1. tetragonal Co₂NiAlC (P4/mmm, tetragonal): ML-DFT (r2SCAN) unscreened plasma frequency 3.05 eV
2. orthorhombic Y₂Ag₄Zn₃ (Fmmm, orthorhombic): ML-DFT (r2SCAN) unscreened plasma frequency 4.46 eV
3. triclinic Nb₂VFe₂Te₆Mo (P1, triclinic): ML-DFT (r2SCAN) unscreened plasma frequency 0.84 eV
4. orthorhombic CaNi₂In₈ (Pbam, orthorhombic): ML-DFT (r2SCAN) unscreened plasma frequency 4.13 eV
5. hexagonal ScBFe₄ (P6₃, hexagonal): ML-DFT (r2SCAN) unscreened plasma frequency 3.00 eV
6. rhombohedral Y₂Sc₃Zn₃ (R3m, rhombohedral): ML-DFT (r2SCAN) unscreened plasma frequency 2.54 eV
7. CdTi2S4 (Fd-3m): ML-DFT (r2SCAN) unscreened plasma frequency 1.07 eV
8. Y2Sn5Zn12 (R-3m): ML-DFT (r2SCAN) unscreened plasma frequency 3.98 eV
9. Tb2Al12Cd7Pd2 (P-3m1): ML-DFT (r2SCAN) unscreened plasma frequency 4.11 eV
10. orthorhombic La₆ReNi₂Sn₁₈ (Pmmm, orthorhombic): ML-DFT (r2SCAN) unscreened plasma frequency 2.63 eV
11. orthorhombic FeSn₄S₅ (Immm, orthorhombic): ML-r²SCAN+rVV10 unscreened plasma frequency 1.43 eV
12. Ca2ZnPt4Sn3 (P-4m2): ML-DFT (r2SCAN) unscreened plasma frequency 4.59 eV
13. Sr2Mn2O5Br (Pmmm): ML-r²SCAN+U unscreened plasma frequency 1.99 eV
14. tetragonal CrMn₂ZnN (P4/mmm, tetragonal): ML-DFT (r2SCAN) unscreened plasma frequency 2.92 eV
15. monoclinic Sr₂Ir₂In (C2/c, monoclinic): ML-DFT (r2SCAN) unscreened plasma frequency 2.44 eV
16. monoclinic Bi₃AsSe₂ (C2/c, monoclinic): ML-r²SCAN+rVV10 unscreened plasma frequency 6.01 eV
17. cubic PtAl₂ (Fm3̄m, cubic): ML-DFT (r2SCAN) unscreened plasma frequency 8.27 eV
18. triclinic Tl₂Mn₃C₆ (P1̄, triclinic): ML-DFT (r2SCAN) unscreened plasma frequency 1.78 eV
19. orthorhombic Hf₃Sc (Imm2, orthorhombic): ML-DFT (r2SCAN) unscreened plasma frequency 3.40 eV
20. orthorhombic MoPd₅Ge₃ (Pnma, orthorhombic): ML-DFT (r2SCAN) unscreened plasma frequency 2.39 eV
21. orthorhombic Fe₂Rh₃Al (Cmmm, orthorhombic): ML-DFT (r2SCAN) unscreened plasma frequency 4.23 eV
22. Pt2MnIn (I4/mmm): ML-DFT (r2SCAN) unscreened plasma frequency 5.83 eV
23. MgLaPtSn (F-43m): ML-DFT (r2SCAN) unscreened plasma frequency 5.17 eV
24. MnIr2Al3 (P-3m1): ML-DFT (r2SCAN) unscreened plasma frequency 4.06 eV
25. orthorhombic Sr₂Au₃Zn₂ (Cmcm, orthorhombic): ML-DFT (r2SCAN) unscreened plasma frequency 3.82 eV
26. orthorhombic Hf₂NbMn₃ (Amm2, orthorhombic): ML-DFT (r2SCAN) r2SCAN plasma frequency 1.86 eV
27. Mg5Ta8Fe12Ag5 (C2/m): ML-DFT (r2SCAN) unscreened plasma frequency 2.21 eV
28. monoclinic Ba₈VIn₁₂Si₁₆Ag₃ (Pm, monoclinic): ML-DFT (r2SCAN) unscreened plasma frequency 1.79 eV
29. orthorhombic BaY₂AgAu₂In₃ (Amm2, orthorhombic): ML-DFT (r2SCAN) unscreened plasma frequency 3.50 eV
30. CsYAu4 (P63/m): ML-DFT (r2SCAN) unscreened plasma frequency 3.49 eV
31. tetragonal MnNbSe (P4/mmm, tetragonal): ML-DFT (r2SCAN) unscreened plasma frequency 3.44 eV
32. cubic Hf₂Ru₆C (Fm3̄m, cubic): ML-DFT (r2SCAN) unscreened plasma frequency 5.31 eV